A fitted model's guesses for real and hypothetical materials (not first-principles results).

## Cr2Fe3Ge4 in R-3m, (0001) surface
ML-r²SCAN results
WF: 4.82 eV

## monoclinic Nd₂CoAg(001) surface in P2₁/m
ML-r²SCAN results
WF: 2.58 eV